# Values estimated by a neural network for possibly hypothetical materials (not simulated directly)

P42/mnm MoO2(100) on P6/mmm TaB2(10-12) was studied in ML-r²SCAN+rVV10, where its work function difference (film minus the substrate) equals 2.16 eV.
Sc6Sn3Pd2W (space group Fm-3m) was studied in ML-r2SCAN meta-GGA, where its lowest bulk plasmon energy equals 14.0 eV.
V(110) on Si2N2O(110) (sinoite structure) was studied in ML-r²SCAN+rVV10 (remark: this method failed a lab check), where its work of adhesion (limited to the metal's work of cohesion) equals 2.88 J/m2.
Within ML-r²SCAN+rVV10, KCl (100) [Fm-3m] on top of BeO2H2 (001) [P212121], lattice match 2 is found to have a dipole potential step across the interface of -0.97 eV.
Bi14Ni3In21P2 (space group #65) was studied in ML-r²SCAN+rVV10, where its DOS(E_F) equals 0.305 per eV per atom.
NpBiSr4O (space group #63) was studied in ML-r²SCAN+rVV10, where its stiffness coefficient c11 equals 76 GPa.
Within ML-r2SCAN meta-GGA, Pt4Zr3Si4 (space group #217) is found to have a volume per atom of 17.5 A^3/atom.
Within ML-r2SCAN meta-GGA, AlSrBa (space group #107) is found to have a plasma frequency along the direction where it is lowest of 2.06 eV.
Within ML-r2SCAN meta-GGA, Li2ZnS2 (space group P42/nmc) is found to have a birefringence magnitude of 0.039.
VPO4 (space group #63) was studied in ML-PBEsol+U, where its electronic polarizability equals 7.6 Å³ per formula unit.
RaBa2S2Br2 (space group #139) was studied in ML-r²SCAN+rVV10 shifted to the HSE06 gap, where its estimated absorption threshold measured from the band-gap energy equals 0.347 eV.
Within ML-r²SCAN+U, Mn4Ba3Si2P6O24 (space group #2) is found to have a hole density-of-states effective mass of 10.2 mₑ.